compound, symmetry, case, theory, remark, result
monolayer PtSe2 on AuAl2(111), -, -, ML-r2SCAN+rVV10 with HSE06 band edges, this method failed a lab check, n-type Schottky barrier 0.88 eV
calcium indium aluminum sulfide Ca2InAlS5, #36, "(150) slab, from the bulk band edges", ML-DFT-HSE06, -, ionization potential (IP) 6.61 eV
antifluorite-structured Li2O(110) with a Ce(111) overlayer, -, -, ML-r2SCAN+rVV10 with HSE06 band edges, -, n-type Schottky barrier 2.36 eV
cadmium gold fluoride CdAuF5, #2, -, ML-DFT-HSE06, -, estimated VBM–CBM gap 4.08 eV